Estimates from a network trained on simulations for real and hypothetical materials (not first-principles results)

crystal & method & remark & static dielectric constant \\
\hline
amorphous Al60B40 oxynitride with 32% N & ML-r2SCAN & a learned potential made the glass & 7.44 \\
amorphous Hf44Fe34La22 oxide & ML-r2SCAN & a learned potential made the glass & 19.8 \\
glassy Ga$_{36}$Se$_{35}$Ge$_{29}$ & ML-r2SCAN & a learned potential made the glass & 16.7 \\
glassy K$_{2}$O/GeO$_{2}$-doped HfO$_{2}$ (10.5 mol% K$_{2}$O and 2.2 mol% GeO$_{2}$) & ML-r2SCAN & a learned potential made the glass & 16.0 \\
amorphous Ni57Si43 oxynitride with 10% N & ML-r2SCAN & a learned potential made the glass & 8.0 \\
amorphous Sc59B31Co10 oxynitride with 27% N & ML-r2SCAN & a learned potential made the glass & 15.8 \\
glassy HfO$_{2}$-In$_{2}$O$_{3}$-ZrO$_{2}$ (molar ratio 49.4:23.5:27.2) & ML-r2SCAN & a learned potential made the glass & 19.2 \\
amorphous Si58Y37Al5 oxynitride with 31% N & ML-r2SCAN & a learned potential made the glass & 11.2 \\
glassy ZrO$_{2}$-Al$_{2}$O$_{3}$-Sc$_{2}$O$_{3}$ (molar ratio 66.7:28:5.3) & ML-r2SCAN & a learned potential made the glass & 17.2 \\
glassy Al$_{2}$O$_{3}$-Y$_{2}$O$_{3}$-ZrO$_{2}$ (molar ratio 41.9:19.4:38.7) & ML-r2SCAN & a learned potential made the glass & 14.7 \\
glassy Bi$_{2}$O$_{3}$-TeO$_{2}$-PbO (molar ratio 27.4:45.9:26.8) & ML-r2SCAN & a learned potential made the glass & 23.8 \\
glassy ZrO$_{2}$-ZnO-SnO$_{2}$ (molar ratio 49:34:17) & ML-r2SCAN & a learned potential made the glass & 19.2 \\
glassy Y$_{48}$Te$_{28}$In$_{24}$ & ML-r2SCAN & a learned potential made the glass & 19.2 \\
amorphous Zr25S55Te20 & ML-r2SCAN & a learned potential made the glass & 20.3 \\
glassy In$_{2}$O$_{3}$-SnO$_{2}$-SiO$_{2}$ (molar ratio 51.5:33.3:15.2) & ML-r2SCAN & a learned potential made the glass & 14.7 \\
glassy Hf$_{0.88}$Sr$_{0.12}$O$_{1.25}$N$_{0.42}$ & ML-r2SCAN & a learned potential made the glass & 20.4 \\
glassy Mg$_{72}$H$_{28}$ (ρ = 2.329 g/cm³) & ML-r2SCAN & a learned potential made the glass & 14.0 \\
glassy WO$_{3}$-Al$_{2}$O$_{3}$-La$_{2}$O$_{3}$ (molar ratio 66.7:28:5.3) & ML-r2SCAN & a learned potential made the glass & 8.9 \\
glassy Si$_{0.88}$Al$_{0.12}$O$_{0.61}$N$_{0.88}$ & ML-r2SCAN & a learned potential made the glass & 7.14 \\
glassy Ta$_{2}$O$_{5}$-ZrO$_{2}$-HfO$_{2}$ (molar ratio 43.9:50.4:5.8) & ML-r2SCAN & a learned potential made the glass & 20.3 \\
amorphous Hf79La12Fe9 oxide & ML-r2SCAN & a learned potential made the glass & 19.9 \\
glassy Al$_{2}$O$_{3}$-ZrO$_{2}$-HfO$_{2}$ (30.9 mol% ZrO$_{2}$ and 6.5 mol% HfO$_{2}$, balance Al$_{2}$O$_{3}$) & ML-r2SCAN & a learned potential made the glass & 11.8 \\
amorphous Y95La5 oxynitride with 7% N & ML-r2SCAN & a learned potential made the glass & 19.3 \\
glassy Si$_{81}$Ti$_{19}$ (ρ = 2.257 g/cm³) & ML-r2SCAN & a learned potential made the glass & 18.8 \\
glassy Ge$_{49}$S$_{27}$In$_{24}$ & ML-r2SCAN & a learned potential made the glass & 26.1 \\
amorphous Hf85Cu11W4 oxide & ML-r2SCAN & a learned potential made the glass & 18.9 \\
amorphous Sc47Ti36Si17 oxide & ML-r2SCAN & a learned potential made the glass & 18.5 \\
glassy Al$_{2}$O$_{3}$/Nb$_{2}$O$_{5}$-doped Ta$_{2}$O$_{5}$ (6 mol% Al$_{2}$O$_{3}$ and 2 mol% Nb$_{2}$O$_{5}$) & ML-r2SCAN & a learned potential made the glass & 17.9 \\
amorphous Pb67B33 oxide & ML-r2SCAN & a learned potential made the glass & 17.1 \\
glassy Ba$_{0.52}$Si$_{0.48}$O$_{0.8}$N$_{0.45}$ & ML-r2SCAN & a learned potential made the glass & 13.3 \\
glassy Al$_{0.52}$La$_{0.48}$O$_{0.91}$N$_{0.39}$ & ML-r2SCAN & a learned potential made the glass & 18.9 \\
glassy SiO$_{2}$-P$_{2}$O$_{5}$-MgO (molar ratio 73.3:11.1:15.6) & ML-r2SCAN & a learned potential made the glass & 4.45 \\